Source of all values: a machine-learned model estimating the named method's output, not calculations or measurements. Some random noise has been added.

Entry for the Sn(100)/Ta2O5(100) (B-type pentoxide structure) interface with 11.2 atoms of N per square nanometre (remark: not checked against measurements): ML-estimated r2SCAN separation energy per unit area (after relaxation, impurity kept on the side that minimizes the energy) = 0.34 J/m2.
For the Rh(111)/rhombohedral perovskite-type LaAlO3(10-14) interface with Cl at 1/2 monolayer coverage (remark: this method failed a lab check: a work of adhesion's change between two substrates), the work of separation (relaxed separated slabs minus the joined interface, per unit area, with the impurity on its preferred side) expected from ML-estimated r2SCAN+rVV10 is about 0.56 J/m².
The ML-estimated r2SCAN+rVV10 relaxed work of separation for the Fe(110)/rock salt-type HfC(001) interface after the addition of N at 12.0 atoms per nm² (remark: this method has passed no lab check, and failed one on pairs that react) is 1.88 J/m².
The ML-estimated r2SCAN+rVV10 result for the relaxed separation energy per unit area of a layer of TiN(001) on a substrate of VB(111) (CrB structure) with 4.8e14 atoms/cm² of C sandwiched between them (remark: this method has passed no lab check, and failed one on pairs that react) is 1.3 J/m².
Here the relaxed interfacial work of separation for the Ti(0001)/VSi-ended V3Si(001) (A15 structure) junction incorporating 3.7 atoms/nm² of F (remark: this method has passed no lab check, and failed one on pairs that react) is given by ML-estimated r2SCAN+rVV10 as about 3.2 J/m2.
Question: For Ta(110) deposited over 4.5e14 atoms/cm² of N on TiAl-ended antiperovskite-type Ti3AlN(001) (remark: not checked against measurements), what is the separation energy per unit area (after relaxation, impurity kept on the side that minimizes the energy) in ML-estimated r2SCAN? Answer: 3.01 J/m².
The short answer is that the ML-estimated r2SCAN work of separation (relaxed, with the impurity staying on whichever surface gives the lower energy) for an interface holding N at 3/4 monolayer coverage between Sn(100) and wurtzite-type GaN(10-10) (remark: not checked against measurements) is about 1.4 J/m2.
Method: ML-estimated r2SCAN+rVV10; property: work of adhesion (energy per area to part the interface into relaxed surfaces, leaving the impurity where the energy is lower); structure: the Li(110)/Si3N4(0001) (α-silicon nitride structure) boundary decorated with Zr at 1/3 monolayer coverage (remark: this method failed its lab check); value: 2.32 J/m².
Question: For the TiN(001)/Hf-ended orthorhombic perovskite-type SrHfO3(101) boundary decorated with an amount of H equivalent to 0.19 ML (remark: this method failed a lab check: a work of adhesion's change between two substrates), what is the film-substrate work of separation (including relaxation, with the impurity remaining on the surface where it is more stable) in ML-estimated r2SCAN+rVV10? Answer: 1.7 J/m².
Property: work of separation (relaxed, with the impurity staying on whichever surface gives the lower energy); system: the TiN(001)/TaN-ended ε-Fe2N-type Ta2N(11-21) boundary decorated with a sheet density of 1.1e15 S atoms per cm² (remark: not checked against measurements); ML-estimated r2SCAN value: 0.9 J/m².
Density functional theory with ML-estimated r2SCAN+rVV10 puts the work of separation after relaxation for a layer of Sr(111) on a substrate of V2C(111) (ζ-Fe2N structure) with O at an areal density of 10.5 nm^-2 sandwiched between them (remark: this method has passed no lab check, and failed one on pairs that react) at 2.16 J/m2.
With exchange and correlation described by ML-estimated r2SCAN, the separation energy per unit area (after relaxation, impurity kept on the side that minimizes the energy) for Mg(0001) deposited over 3.8e14 atoms/cm² of Cl on LiF(110) (rock salt structure) (remark: not checked against measurements) is about 0.4 J/m2.
